Estimates for ideal, clean interfaces

| crystal | method | W_sep [J m⁻²] |
|---|---|---|
| Ir(110) grown on Zr(10-10) | ML-predicted r2SCAN+rVV10 | 6.4 |